Surrogate-model predictions for real and hypothetical materials (not calculations)

Task: estimate the ML-HSE06 hybrid DFT result for the (110) surface of Ge3O4 (Pbam) (from the bulk band edges).
Answer: valence band maximum below the vacuum level 5.52 eV

Task: estimate the ML-r²SCAN with HSE06's shift result for amorphous Si50Ba24Ni16Y10 oxide (remark: a learned potential made the glass; this method failed a lab check).
Answer: estimated Tauc gap 5.33 eV

Task: estimate the ML-r2SCAN meta-GGA result for Ti6ZnIn(0001) (P-6m2).
Answer: γ_surf 1.83 J m⁻²

Task: estimate the ML-HSE06 hybrid DFT result for Li4Ca7(PO4)6 (Cm).
Answer: estimated VBM–CBM gap 6.96 eV

Q: What does ML-r2SCAN meta-GGA give for the Rh–Ga antisite pair in Rh3Ga4 (R-3m) (charge: 0)?
A: The formation energy of a pair of neighbouring anti-site defects is 1.67 eV.

Q: What does ML-r2SCAN meta-GGA give for the (221) surface of indium(III) fluoride (InF3) (P4/mbm) (from the bulk band edges)?
A: The valence band maximum below the vacuum level is 11.01 eV.

Q: What does ML-r²SCAN+rVV10 give for amorphous Ta43Hf43Nb14 oxide (remark: a learned potential made the glass)?
A: The Young's modulus of elasticity is 108 GPa.

Q: What does ML-r²SCAN+U give for SrSn2F6 (Pa-3)?
A: The estimated VBM–CBM gap is 4.25 eV.

Q: What does ML-r²SCAN+rVV10 give for the Se–Ni antisite pair in Y5MgNiSe2 (Cmce) (charge: 0)?
A: The formation energy of a pair of neighbouring anti-site defects is 1.39 eV.

Q: What does ML-r2SCAN meta-GGA give for Ba5In5Sb (P-6m2)?
A: The ħω_p is 1.01 eV.

Task: estimate the ML-HSE06 + spin-orbit coupling result for Al0.6875Ga0.3125P/Al0.125Ga0.875As on AlAs0.3125Sb0.6875(001) (remark: this method failed a lab check).
Answer: valence band lineup (Al0.6875Ga0.3125P measured from Al0.125Ga0.875As) -0.49 eV

Task: estimate the ML-r2SCAN meta-GGA result for Ba10Y2Ti12Pb2O39 (Cmc21) (remark: without LO-TO splitting).
Answer: highest-frequency Γ mode without LO–TO splitting 844 cm-1